Values estimated by a neural network for real and hypothetical materials.

Calculations on tetragonal In2O5 [I-4] with ML-r²SCAN+U yield an elastic constant C13 of 78 GPa. Calculations on rhombohedral Sn2Au4PdBa [R-3m] with ML-DFT-r2SCAN yield a plasmonic figure of merit −ε′/ε″ at 633 nm of 0.3.